Surrogate-model predictions

surrogate HSE06 predicts that substitutional N on the O site immediately neighbouring F at an interstitial site in β-Ga2O3 has a binding energy (Fermi level at the conduction band's bottom) of -0.31 eV.

estimated HSE06 predicts that a complex of a chlorine atom occupying an oxygen site and titanium on the magnesium site in MgO in Fm-3m has a pair binding energy at total charge +3 of -0.92 eV.

ML-estimated r2SCAN gives interstitial Mn with charge +2 in α-Al2O3 a long-range migration barrier of 3.5 eV.

surrogate HSE06 gives Te on interstitial sites carrying total charge 0 in zinc-blende GaAs a migration energy of 1 eV.

ML-HSE06 gives tungsten on the hafnium site paired with yttrium in place of one hafnium atom in polar orthorhombic HfO2 in Pca21 a binding energy, neutral complex from neutral partners of 3.15 eV.

ML-predicted HSE06 predicts that Ca on Zr's site next to Fe on Zr's site in monoclinic ZrO2 (remark: shallow levels aren't counted) has a transition level for -2/-3 relative to the VBM of 1.82 eV.

surrogate HSE06 predicts that the O monovacancy and the Nb-on-In substitution side by side in crystalline InGaZnO4, with Ga and Zn ordered in rows has a binding energy (attraction positive) for Nb_In(+2) + v_O(0) → Nb_In–v_O(+2) of -0.2 eV.

surrogate r2SCAN predicts that migration of interstitial W in MoS2 in P63/mmc (bulk 2H, charge 0) has a diffusion barrier of 1.4 eV.

ML-predicted HSE06 predicts that one Li atom in an interstitial position and Re on the Si sublattice side by side in α-quartz SiO2 in P3221 has a stabilization energy of the pair in Re_Si(-1) + Li_i(+1) → Re_Si–Li_i(0) of 1.98 eV.

ML-estimated HSE06 predicts that substitutional Ti on the B site immediately neighbouring substitutional Si on the B site in c-BN has a neutral binding energy of 1.78 eV.

ML-HSE06 gives an extra, interstitial Ni atom beside P at a Si site in HfSiO4 in I41/amd a binding energy for all-neutral constituents of 1.32 eV.

ML-estimated r2SCAN gives interstitial P in charge state +3 in SiGe, ordered as zinc blende (the real alloy is random) a long-range migration barrier of 1.18 eV.

ML-HSE06 predicts that the 1NN complex of Ti at a site normally held by Si with the Ti_Si substitutional defect in 4H-SiC has an association energy for Ti_Si(0) + Ti_Si(0) → Ti_Si–Ti_Si(0) of 0.11 eV.

estimated r2SCAN predicts that Br atom at an interstitial site [+1] in ZnTe in F-43m (zinc-blende) has a long-range migration barrier of 0.87 eV.

ML-estimated r2SCAN gives migration of interstitial Re in GaSb in F-43m (zinc-blende, charge +1) a migration enthalpy of 1.07 eV.

ML-estimated r2SCAN predicts that vacancy-mediated Cd diffusion in C in Fd-3m (diamond-cubic, on C's site, paired with a vacancy of C, charge -4) has an energy barrier for diffusion (excluding formation) of 8.34 eV.